Learned estimates of DFT results (not calculations)

ML-r²SCAN+rVV10 run on BaSb3 [C2/m], neutral Sb vacancy, Sb-rich finished: formation energy = 0.8 eV
ML-r²SCAN run on BaSi3Se3 [P6_3/m, #176], neutral silicon vacancy defect (VSi), μ_Si at the Si-rich limit finished: formation energy = 1.0 eV
ML-r²SCAN run on V2O3 [R-3c], neutral O vacancy, O-rich finished: formation energy = 5.8 eV
ML-r²SCAN run on Tm5Be6Ni4Pb5Au3 [Imm2], neutral Pb vacancy, Pb-rich finished: formation energy = 2.4 eV
ML-r²SCAN+rVV10 run on MoZrS3 [P2_1/m, #11], neutral sulfur vacancy defect (VS), μ_S at the S-rich limit finished: formation energy = 3.4 eV
ML-r²SCAN+rVV10 run on Cr4MnMgSe8 [F-43m, #216], neutral selenium vacancy defect (VSe), μ_Se at the Se-rich limit finished: formation energy = 3.4 eV
ML-r²SCAN run on BaNaSe2 [C2/m, #12], neutral barium vacancy defect (VBa), μ_Ba at the Ba-rich limit finished: formation energy = 6.7 eV
ML-r²SCAN run on Hf24Sc5Ge15Bi3 [P-4m2, #115], neutral bismuth vacancy defect (VBi), μ_Bi at the Bi-rich limit finished: formation energy = 2.0 eV
ML-r²SCAN run on BaPtAu4 [P-6m2], neutral Au vacancy, Au-rich finished: formation energy = 0.6 eV
ML-r²SCAN+rVV10 run on SnCaS2 [P2_1/c, #14], neutral tin vacancy defect (VSn), μ_Sn at the Sn-rich limit finished: formation energy = 1.9 eV
ML-r²SCAN run on SrBF10P [P-62m, #189], neutral strontium vacancy defect (VSr), μ_Sr at the Sr-rich limit finished: formation energy = 15.7 eV
ML-r²SCAN+rVV10 run on Cu15Be3Te12As2S8 [P2_1/m, #11], neutral beryllium vacancy defect (VBe), μ_Be at the Be-rich limit finished: formation energy = 2.2 eV
ML-r²SCAN run on Al2Co [Pmm2, #25], neutral cobalt vacancy defect (VCo), μ_Co at the Co-rich limit finished: formation energy = 1.4 eV
ML-r²SCAN run on ZrTi3Se [Pnma], neutral Se vacancy, Se-rich finished: formation energy = 4.5 eV
ML-r²SCAN run on ThB2O5 [C2/c, #15], neutral oxygen vacancy defect (VO), μ_O at the O-rich limit finished: formation energy = 6.2 eV
ML-r²SCAN run on NiHo2B10 [Pbam, #55], neutral holmium vacancy defect (VHo), μ_Ho at the Ho-rich limit finished: formation energy = 4.4 eV
ML-r²SCAN run on HfNa6Ge4O13 [Cmcm, #63], neutral oxygen vacancy defect (VO), μ_O at the O-rich limit finished: formation energy = 3.7 eV
ML-r²SCAN run on RhPtP [P4/nmm, #129], neutral rhodium vacancy defect (VRh), μ_Rh at the Rh-rich limit finished: formation energy = 1.2 eV
ML-r²SCAN run on MnCa2P2 [Ibam, #72], neutral manganese vacancy defect (VMn), μ_Mn at the Mn-rich limit finished: formation energy = 2.2 eV
ML-r²SCAN run on ZnCs2SiTe4 [I-4, #82], neutral tellurium vacancy defect (VTe), μ_Te at the Te-rich limit finished: formation energy = 1.9 eV
ML-r²SCAN run on ZnBaPBr [P2_1/m, #11], neutral barium vacancy defect (VBa), μ_Ba at the Ba-rich limit finished: formation energy = 5.0 eV
ML-r²SCAN run on tungsten diboride [P6_3/mmc, #194], neutral boron vacancy defect (VB), μ_B at the B-rich limit finished: formation energy = 0.8 eV
ML-r²SCAN+U run on Li3SbO4 [P2/c], neutral Li vacancy, Li-rich finished: formation energy = 5.4 eV
ML-r²SCAN run on PaV3O3 [C2/m, #12], neutral vanadium vacancy defect (Va(V)), μ_V at the V-rich limit finished: formation energy = 0.8 eV
ML-r²SCAN run on Ga2CoMn [R-3m, #166], neutral cobalt vacancy defect (VCo), μ_Co at the Co-rich limit finished: formation energy = 0.2 eV
ML-r²SCAN run on SnTi3O8 [P1, #1], neutral oxygen vacancy defect (VO), μ_O at the O-rich limit finished: formation energy = 4.0 eV
ML-r²SCAN run on Zn2Ir [Cmcm, #63], neutral zinc vacancy defect (VZn), μ_Zn at the Zn-rich limit finished: formation energy = 1.4 eV
ML-r²SCAN run on Sc5GeSe5 [C2/m, #12], neutral selenium vacancy defect (VSe), μ_Se at the Se-rich limit finished: formation energy = 4.3 eV
ML-r²SCAN run on AuTiCa2Sr22Ba [Pnma, #62], neutral titanium vacancy defect (VTi), μ_Ti at the Ti-rich limit finished: formation energy = 0.3 eV
ML-r²SCAN run on AlMn3LaN4 [P-3, #147], neutral nitrogen vacancy defect (VN), μ_N at the N-rich limit finished: formation energy = 2.2 eV
ML-r²SCAN run on Pd3Al4Ba7O16 [Pmmn, #59], neutral barium vacancy defect (VBa), μ_Ba at the Ba-rich limit finished: formation energy = 7.0 eV
ML-r²SCAN+rVV10 run on La2BaS4 [Pnma, #62], neutral lanthanum vacancy defect (VLa), μ_La at the La-rich limit finished: formation energy = 9.4 eV